Estimated by a model fitted to DFT

Calculations on the Te<sub>As</sub>-Be<sub>i</sub> associate in CuAu-I ordered InGaAs<sub>2</sub> in P-4m2, tetragonal (an ordered alloy) with ML-predicted hybrid DFT (HSE06) (remark: shallow levels aren't counted) yield a (+3/+1) transition level below the conduction band of 0.23 eV. With surrogate hybrid DFT (HSE06), we obtain for As on Ga's site next to Nb on Zn's site in InGaZnO4 in P2/m (an ordered alloy) (remark: shallow levels aren't counted) a (+4/+3) transition level below the conduction band of 1.1 eV. With ML-estimated hybrid DFT (HSE06), we obtain for the S<sub>O</sub>-Li<sub>i</sub> associate in α-quartz GeO<sub>2</sub> (remark: shallow levels aren't counted) a (+3/+2) triple donor level below the conduction band of 4.78 eV. Calculations on the Cl<sub>O</sub>-H<sub>i</sub> associate in ceria (CeO<sub>2</sub>) in Fm-3m, cubic with ML-predicted hybrid DFT (HSE06) (remark: shallow levels aren't counted) yield a (+4/+2) transition level below the conduction band of 3.07 eV. With estimated hybrid DFT (HSE06), we obtain for C on S's site next to Mo on W's site in 2H-WS2 in P63/mmc (remark: shallow levels aren't counted) a (0/-1) acceptor level below the conduction band of 0.97 eV. With ML-estimated hybrid DFT (HSE06), we obtain for Ta on Hf's site next to interstitial Fe in HfO2 in Pca21 (remark: shallow levels aren't counted) a (+4/+3) transition level below the conduction band of 4.5 eV. With ML-hybrid DFT (HSE06), we obtain for the S<sub>O</sub>-Li<sub>i</sub> associate in cubic In<sub>2</sub>O<sub>3</sub> (remark: shallow levels aren't counted) a (+3/+1) transition level below the conduction band of 1.34 eV. With estimated hybrid DFT (HSE06), we obtain for the Sn<sub>Al</sub>-Ni<sub>i</sub> associate in wurtzite AlN in P6<sub>3</sub>mc, hexagonal (remark: shallow levels aren't counted) a (+3/+2) triple donor level below the conduction band of 5.2 eV. Calculations on the Y<sub>Si</sub>-Zn<sub>Si</sub> associate in α-quartz SiO<sub>2</sub> in P3<sub>2</sub>21, trigonal with surrogate hybrid DFT (HSE06) (remark: shallow levels aren't counted) yield a (+1/0) donor level below the conduction band of 6.67 eV. With ML-hybrid DFT (HSE06), we obtain for the Sr<sub>Si</sub>-Zr<sub>Si</sub> associate in beta-Si<sub>3</sub>N<sub>4</sub> (remark: shallow levels aren't counted) a (+1/0) donor level below the conduction band of 5.29 eV. With ML-estimated hybrid DFT (HSE06), we obtain for a Se dopant on a C site complexed with interstitial vanadium in β-SiC (remark: shallow levels aren't counted) a (+2/+1) double donor level below the conduction band of 0.45 eV. With ML-estimated hybrid DFT (HSE06), we obtain for P on O's site next to Y on Ti's site in rutile TiO2 in P42/mnm (remark: shallow levels aren't counted) a (0/-2) transition level below the conduction band of 1.18 eV. With ML-estimated hybrid DFT (HSE06), we obtain for the Fe<sub>Mg</sub>-La<sub>Mg</sub> associate in B1 MgO (remark: shallow levels aren't counted) a (+2/+1) double donor level below the conduction band of 3.6 eV. Calculations on the P<sub>O</sub>-Si<sub>Sn</sub> associate in cassiterite (SnO<sub>2</sub>) with ML-predicted hybrid DFT (HSE06) (remark: shallow levels aren't counted) yield a (+3/+1) transition level below the conduction band of 0.96 eV. Calculations on the As<sub>N</sub>-Mn<sub>i</sub> associate in hexagonal GaN with ML-hybrid DFT (HSE06) (remark: shallow levels aren't counted) yield a (+1/0) donor level below the conduction band of 0.76 eV. Calculations on the Ga<sub>Al</sub>-In<sub>Al</sub> associate in α-Al<sub>2</sub>O<sub>3</sub> in R-3c, rhombohedral with ML-estimated hybrid DFT (HSE06) (remark: shallow levels aren't counted) yield a (+1/0) donor level below the conduction band of 7.86 eV. Calculations on the C<sub>O</sub>-Re<sub>Zr</sub> associate in monoclinic HfZrO<sub>4</sub> in Pc, monoclinic (an ordered alloy) with ML-hybrid DFT (HSE06) (remark: shallow levels aren't counted) yield a (+5/+1) transition level below the conduction band of 3.15 eV. Calculations on the S<sub>O</sub>-S<sub>O</sub> associate in hexagonal La<sub>2</sub>O<sub>3</sub> with ML-predicted hybrid DFT (HSE06) (remark: shallow levels aren't counted) yield a (0/-2) transition level below the conduction band of 0.08 eV. With ML-estimated hybrid DFT (HSE06), we obtain for the Al<sub>Ge</sub>-N<sub>i</sub> associate in diamond-cubic Ge (remark: shallow levels aren't counted) a (0/-1) acceptor level below the conduction band of 0.03 eV. Calculations on Be on Ga's site next to C on Ga's site in β-Ga2O3 in C2/m with ML-predicted hybrid DFT (HSE06) (remark: shallow levels aren't counted) yield a (+2/+1) double donor level below the conduction band of 3.6 eV. With surrogate hybrid DFT (HSE06), we obtain for the K<sub>i</sub>-N<sub>i</sub> associate in m-ZrO<sub>2</sub> (remark: shallow levels aren't counted) a (+4/+3) transition level below the conduction band of 4.27 eV. Calculations on the Al<sub>Si</sub>-Fe<sub>i</sub> associate in orthorhombic Si<sub>2</sub>N<sub>2</sub>O in Cmc2<sub>1</sub>, orthorhombic with estimated hybrid DFT (HSE06) (remark: shallow levels aren't counted) yield a (0/-1) acceptor level below the conduction band of 2.29 eV. Calculations on Sc on B's site next to Zn on B's site in hexagonal BN with ML-estimated hybrid DFT (HSE06) (remark: shallow levels aren't counted) yield a (+1/0) donor level below the conduction band of 4.83 eV. Calculations on the Ga<sub>O</sub>-Si<sub>O</sub> associate in cubic Sc<sub>2</sub>O<sub>3</sub> with ML-estimated hybrid DFT (HSE06) (remark: shallow levels aren't counted) yield a (+6/+3) transition level below the conduction band of 3.83 eV. With estimated hybrid DFT (HSE06), we obtain for the O<sub>Zn</sub>-Be<sub>i</sub> associate in wurtzite ZnO in P6<sub>3</sub>mc, hexagonal (remark: shallow levels aren't counted) a (+2/+1) double donor level below the conduction band of 1.69 eV. Calculations on Sb on Al's site next to Si on Al's site in zinc-blende AlAs in F-43m with estimated hybrid DFT (HSE06) (remark: shallow levels aren't counted) yield a (+2/+1) double donor level below the conduction band of 1.18 eV. With surrogate hybrid DFT (HSE06), we obtain for the Cl<sub>O</sub>-Se<sub>O</sub> associate in tetragonal HfSiO<sub>4</sub> in I4<sub>1</sub>/amd, tetragonal (remark: shallow levels aren't counted) a (+1/-1) transition level below the conduction band of 1.35 eV.